{"compound": "Cu1 Hf1 O3", "space_group": "No. 44", "method": "ML-r2SCAN+rVV10 shifted to the HSE06 gap", "Abbe number V_d": 19.0}
{"compound": "Br1 H8 In11 N3 O1", "space_group": "No. 2", "method": "ML-r2SCAN+rVV10 shifted to the HSE06 gap", "Abbe number V_d": 7.2}
{"compound": "HoAlSe3", "space_group": "Cmc21", "method": "ML-r2SCAN+rVV10 shifted to the HSE06 gap", "Abbe number V_d": 11.4}
{"compound": "Cl4 K3 Rb1", "space_group": "No. 139", "method": "ML-r2SCAN+rVV10 shifted to the HSE06 gap", "Abbe number V_d": 51.7}
{"compound": "O6 Ra2 Sn2 Zr1", "space_group": "No. 148", "method": "ML-r2SCAN with independent particles and HSE06's gap", "Abbe number V_d": 11.4}
{"compound": "Ra2FeB6O12", "space_group": "R-3", "method": "ML-r2SCAN+U shifted to the HSE06 gap", "Abbe number V_d": 61.2}
{"compound": "TlCdInF6", "space_group": "P-4", "method": "ML-r2SCAN+U shifted to the HSE06 gap", "Abbe number V_d": 36.3}
{"compound": "Cd1 F5 Pd1 Tl1", "space_group": "No. 74", "method": "ML-r2SCAN shifted to the HSE06 gap", "Abbe number V_d": 27.3}
{"compound": "Cl1 F2 Li2 Rb1", "space_group": "No. 63", "method": "ML-r2SCAN+rVV10 shifted to the HSE06 gap", "Abbe number V_d": 71}
{"compound": "Ba2 O1 P2 Zn2", "space_group": "No. 12", "method": "ML-r2SCAN shifted to the HSE06 gap", "Abbe number V_d": 9.3}
{"compound": "Ba1 S2 Te7 Zn8", "space_group": "No. 161", "method": "ML-r2SCAN+rVV10 shifted to the HSE06 gap", "Abbe number V_d": 9.8}
{"compound": "LiIn(CO3)2", "space_group": "R-3", "method": "ML-r2SCAN shifted to the HSE06 gap", "Abbe number V_d": 55.3}